Estimates, from a fitted model

# ML-estimated elastic constant C11 [GPa]; ML-estimated Debye characteristic temperature [K]; ML-estimated volume per atom [Å³]; ML-estimated bulk modulus [GPa]; ML-estimated formation enthalpy [eV atom⁻¹]
Mo0.68W0.32: 490 421 15.6 283 -0.03
KBaF3: 77 281 20 40.1 -3.67
GaAs0.25P0.75O4: 66 388 12.9 42.7 -2.32
Ta0.39W0.61: 410 327 16.6 266 -0.10
Br2Cd3Te2: 37 136 31 23.7 -0.72
RbNaSO4: 64 343 14.9 35.1 -2.09
Cr0.3Fe1.7O3: 310 581 10.1 205 -1.81
Li2HfAl4Rh2: 190 380 14.7 118 -0.71
F2: 6.3 157 15.2 4.01 -0.22
Ni0.76Mg0.24O: 320 653 9.2 184 -1.70
La0.24Gd0.76: 58 164 34 33.5 -0.09
V0.8Cr0.2: 250 397 13.3 168 -0.03
Ce0.96Pr0.04: 27 136 33 21.1 -0.07
SrAu2F8: 38 165 16.1 20.9 -1.98
Si3Sb7: 76 226 27 43.0 0.00
Rb3.3K0.7MnCl6: 37 196 31 19.5 -2.10